Estimated by a model fitted to DFT

Q: What does ML-predicted HSE06 give for substitutional Ga on the Si site as a nearest neighbour of substitutional B on the Si site in diamond cubic Si (Fd-3m) (remark: shallow levels aren't counted)?
A: The ε(0/-1) referenced to the valence band edge is 0.21 eV.

Q: What does surrogate HSE06 give for Ga at an interstitial site with interstitial Li as its nearest neighbour in β-Ga2O3 (C2/m) (remark: shallow levels aren't counted)?
A: The +4/+2 charge-state transition energy above the VBM is 3.21 eV.

Q: What does ML-predicted HSE06 give for a Mn atom at an interstitial site beside a Se atom occupying an O site in monoclinic ZrO2 (remark: shallow levels aren't counted)?
A: The E(0/-1) − E_VBM is 4.53 eV.

Q: What does surrogate HSE06 give for Se on O's site next to interstitial Ni in monoclinic HfO2 (remark: shallow levels aren't counted)?
A: The 0/-1 thermodynamic level (from VBM) is 5.26 eV.

Task: estimate the ML-estimated HSE06 result for sodium at a silicon site beside hafnium replacing a silicon atom in α-quartz SiO2 (P3221) (remark: shallow levels aren't counted).
Answer: transition level above valence band (0/-1) 1.79 eV

Task: estimate the ML-HSE06 result for a complex of a Mg atom occupying a Hf site and a N_i interstitial in hafnon, HfSiO4 (remark: shallow levels aren't counted).
Answer: transition level for -1/-2 relative to the VBM 3.87 eV

Q: What does surrogate HSE06 give for a nearest-neighbor pair of a C atom at an interstitial site and Zr replacing an Al atom in α-Al2O3 (remark: shallow levels aren't counted)?
A: The position of the -1/-2 level above the VBM is 7.11 eV.

Task: estimate the ML-estimated HSE06 result for Y at a Ga site next to a vacancy on the N site in wurtzite GaN (remark: shallow levels aren't counted).
Answer: 0/-1 charge-state transition energy above the VBM 3.1 eV

Q: What does ML-estimated HSE06 give for the La_Al-V_N complex in wurtzite AlN (P63mc) (remark: shallow levels aren't counted)?
A: The location of ε(-1/-2) above the valence band edge is 5.26 eV.

Q: What does estimated HSE06 give for an interstitial H atom paired with the Mn_i defect at nearest-neighbour distance in cubic diamond (C) (remark: shallow levels aren't counted)?
A: The position of the +1/0 level above the VBM is 3.32 eV.

Q: What does ML-HSE06 give for Ba on Si's site next to Zr on Si's site in beta-Si3N4 (P63/m) (remark: shallow levels aren't counted)?
A: The transition level for +1/0 relative to the VBM is 0.58 eV.

Task: estimate the estimated HSE06 result for a complex of hafnium replacing a tungsten atom and substitutional oxygen on the selenium sublattice in bulk 2H-WSe2 (remark: shallow levels aren't counted).
Answer: -1/-2 level relative to the VBM 0.64 eV

Q: What does ML-predicted HSE06 give for the S_O-Sc_In complex in bixbyite In2O3 (remark: shallow levels aren't counted)?
A: The energy of the +4/+2 transition above the valence band top is 0.9 eV.

Task: estimate the ML-HSE06 result for a complex of an Y atom occupying a Zr site and a Zr vacancy in Hf0.5Zr0.5O2 in hafnia's polar orthorhombic form, with Hf and Zr in alternate (001) planes (remark: shallow levels aren't counted).
Answer: (-3/-5) level measured from the valence band maximum 2.18 eV

Task: estimate the ML-estimated HSE06 result for the Si_B-Fe_i pair in hexagonal BN (remark: shallow levels aren't counted).
Answer: (+2/+1) level measured from the valence band maximum 1.59 eV

Q: What does ML-HSE06 give for W substituting for In and the B_In substitutional defect side by side in InGaZnO4 (P2/m) (an ordered alloy) (remark: shallow levels aren't counted)?
A: The location of ε(+3/+2) above the valence band edge is 2.16 eV.